# Estimates from a network trained on simulations for real and hypothetical materials (not simulated directly)

At the ML-r²SCAN with HSE06 band edges level, a missing lanthanum atom in LaSi2SF9 (P1, No. 1) (in the growth that favours it most) (remark: further charges may be stable) shows a formation energy with the Fermi level at midgap of 1.79 eV. According to ML-r²SCAN+rVV10 with HSE06 band edges, Ge on As's site in SiAs2 (Pbam) (in the growth that favours it most) (remark: further charges may be stable) has a formation energy with the Fermi level at midgap of 0.60 eV. At the ML-r²SCAN with HSE06 band edges level, Sn incorporated on the Bi sublattice (Sn$_{Bi}$) in Bi$_2$O$_9$W$_2$ (P-1) (in the growth limit that most favours this defect) (remark: further charges may be stable) shows a formation energy with the Fermi level at midgap of 1.06 eV. At the ML model of the study of a defect (r²SCAN, against HSE06's band edges) level, N on O's site in Tl2U2O7 (Imma) (remark: further charges may be stable) shows a defect formation energy for a midgap Fermi level, minimized over the allowed atomic chemical potentials of 3.52 eV. At the ML-r²SCAN+rVV10 with HSE06 band edges level, interstitial O in As2O2(TeO3) (Aem2) (in the growth that favours it most) (remark: further charges may be stable) shows a formation energy with the Fermi level at midgap of 1.12 eV. At the ML-r²SCAN with HSE06 band edges level, N incorporated on the P sublattice (N$_{P}$) in Al$_3$In$_2$Na$_3$P$_6$ (Pc) (in the growth limit that most favours this defect) (remark: further charges may be stable) shows a formation energy with the Fermi level at midgap of 1.34 eV. At the ML-r²SCAN with HSE06 band edges level, F incorporated on the O sublattice (F$_{O}$) in Ga$_2$In$_2$O$_7$Sr (P4$_2$/mnm) (in the growth limit that most favours this defect) (remark: further charges may be stable) shows a formation energy with the Fermi level at midgap of -0.71 eV. At the ML model of the study of a defect (r²SCAN+rVV10, against HSE06's band edges, with one trapped carrier's self-interaction removed) level, Li on Pb's site in PbO (Pbcm) (remark: further charges may be stable) shows a defect formation energy for a midgap Fermi level, minimized over the allowed atomic chemical potentials of 0.62 eV. According to ML-r²SCAN+rVV10 with HSE06 band edges, P incorporated on the Se sublattice (P$_{Se}$) in CdSe$_2$Zn (Pmn2$_1$) (in the growth limit that most favours this defect) (remark: further charges may be stable) has a formation energy with the Fermi level at midgap of 0.70 eV. According to ML-r²SCAN+rVV10 with HSE06 band edges, the Al vacancy (V$_{Al}$) in Al$_2$As$_8$Ge$_3$Mg$_3$ (I-43m) (in the growth limit that most favours this defect) (remark: further charges may be stable) has a formation energy with the Fermi level at midgap of 2.48 eV. At the ML-r²SCAN with HSE06 band edges level, Dy on Ba's site in Ba2Li5YZnS7 (Cm) (in the growth that favours it most) (remark: further charges may be stable) shows a formation energy with the Fermi level at midgap of 0.54 eV. According to an ML model of the study of a defect (r²SCAN, against HSE06's band edges), Pb incorporated on the Be sublattice (Pb$_{Be}$) in As$_4$Be$_2$SiSn (I-4) (remark: further charges may be stable) has a defect formation energy for a midgap Fermi level, minimized over the allowed atomic chemical potentials of 1.86 eV. At the ML model of the study of a defect (r²SCAN, against HSE06's band edges, with one trapped carrier's self-interaction removed) level, K incorporated on the Ba sublattice (K$_{Ba}$) in Ba$_4$Ga$_3$O$_{18}$Pb$_2$Ta$_3$ (Imm2) (remark: further charges may be stable) shows a defect formation energy for a midgap Fermi level, minimized over the allowed atomic chemical potentials of -0.48 eV. At the ML-r²SCAN with HSE06 band edges level, Sr incorporated on the Ca sublattice (Sr$_{Ca}$) in huntite C$_4$CaMg$_3$O$_{12}$ (in the growth limit that most favours this defect) (remark: further charges may be stable) shows a formation energy with the Fermi level at midgap of 0.17 eV. At the ML model of the study of a defect (r²SCAN, against HSE06's band edges) level, Zr incorporated on the Hf sublattice (Zr$_{Hf}$) in CHf$_2$N$_4$ (P-3m1) (remark: further charges may be stable) shows a defect formation energy for a midgap Fermi level, minimized over the allowed atomic chemical potentials of 0.31 eV. At the ML model of the study of a defect (r²SCAN+rVV10, against HSE06's band edges) level, interstitial H in NbTeSeI2 (P1) (remark: further charges may be stable) shows a defect formation energy for a midgap Fermi level, minimized over the allowed atomic chemical potentials of 1.58 eV. At the ML-r²SCAN with HSE06 band edges level, Ge vacancy in CdGeP2 (I-42d) (in the growth that favours it most) (remark: further charges may be stable) shows a formation energy with the Fermi level at midgap of 1.63 eV. At the ML-r²SCAN with HSE06 band edges level, the Sr vacancy (V$_{Sr}$) in O$_4$Sr$_3$Zn (Pmmm) (in the growth limit that most favours this defect) (remark: further charges may be stable) shows a formation energy with the Fermi level at midgap of 0.70 eV. According to ML-r²SCAN with HSE06 band edges, Al incorporated on the Mg sublattice (Al$_{Mg}$) in Ge$_3$Mg$_2$O$_8$ (C2/m) (in the growth limit that most favours this defect) (remark: further charges may be stable) has a formation energy with the Fermi level at midgap of -0.16 eV. At the ML-r²SCAN with HSE06 band edges level, Sb incorporated on the P sublattice (Sb$_{P}$) in P$_4$Si$_3$ (P-43m) (in the growth limit that most favours this defect) (remark: further charges may be stable) shows a formation energy with the Fermi level at midgap of 0.73 eV. According to an ML model of the study of a defect (r²SCAN+rVV10, against HSE06's band edges), I incorporated on the Te sublattice (I$_{Te}$) in CdTe$_2$Zn (I-42d) (remark: further charges may be stable) has a defect formation energy for a midgap Fermi level, minimized over the allowed atomic chemical potentials of 0.44 eV. At the ML model of the study of a defect (r²SCAN+rVV10, against HSE06's band edges) level, P on As's site in Ca2HgAs2 (Cm) (remark: further charges may be stable) shows a defect formation energy for a midgap Fermi level, minimized over the allowed atomic chemical potentials of 0.11 eV. According to ML-r²SCAN with HSE06 band edges, Ge incorporated on the F sublattice (Ge$_{F}$) in strontium magnesium fluoride (Cmc2$_1$) (in the growth limit that most favours this defect) (remark: further charges may be stable) has a formation energy with the Fermi level at midgap of 2.73 eV. At the ML-r²SCAN+rVV10 with HSE06 band edges level, Pm on Sb's site in InAlSb2 (P-4m2) (in the growth that favours it most) (remark: further charges may be stable) shows a formation energy with the Fermi level at midgap of 3.04 eV. At the ML-r²SCAN with HSE06 band edges level, Mg incorporated on the Cu sublattice (Mg$_{Cu}$) in CuLaSTe (P2$_1$/c) (in the growth limit that most favours this defect) (remark: further charges may be stable) shows a formation energy with the Fermi level at midgap of 0.92 eV. At the ML model of the study of a defect (r²SCAN, against HSE06's band edges, with one trapped carrier's self-interaction removed) level, N incorporated on the O sublattice (N$_{O}$) in La$_2$O$_4$Sr (Pnma) (remark: further charges may be stable) shows a defect formation energy for a midgap Fermi level, minimized over the allowed atomic chemical potentials of 1.32 eV. At the ML-r²SCAN with HSE06 band edges level, interstitial Sc in Sc2Ge2O7 (Cm) (in the growth that favours it most) (remark: further charges may be stable) shows a formation energy with the Fermi level at midgap of 2.55 eV. At the ML model of the study of a defect (r²SCAN+rVV10, against HSE06's band edges, with one trapped carrier's self-interaction removed) level, As incorporated on the Te sublattice (As$_{Te}$) in Be$_2$CdMg$_2$Te$_5$ (Cc) (remark: further charges may be stable) shows a defect formation energy for a midgap Fermi level, minimized over the allowed atomic chemical potentials of 0.20 eV. According to ML-r²SCAN with HSE06 band edges, Sc incorporated on the Cd sublattice (Sc$_{Cd}$) in Cd$_2$Na$_{14}$O$_9$ (P-3) (in the growth limit that most favours this defect) (remark: further charges may be stable) has a formation energy with the Fermi level at midgap of -0.36 eV. According to ML-r²SCAN+rVV10 with HSE06 band edges, In incorporated on the Mg sublattice (In$_{Mg}$) in HgMg$_2$SSe$_2$ (Cmc2$_1$) (in the growth limit that most favours this defect) (remark: further charges may be stable) has a formation energy with the Fermi level at midgap of -0.24 eV. At the ML model of the study of a defect (r²SCAN, against HSE06's band edges) level, the Si_B defect in orthorhombic BaB5O7N (#33) (remark: further charges may be stable) shows a defect formation energy for a midgap Fermi level, minimized over the allowed atomic chemical potentials of 1.24 eV. According to an ML model of the study of a defect (r²SCAN, against HSE06's band edges), Au incorporated on the Lu sublattice (Au$_{Lu}$) in lutetium tantalate (P2/c) (remark: further charges may be stable) has a defect formation energy for a midgap Fermi level, minimized over the allowed atomic chemical potentials of 2.21 eV.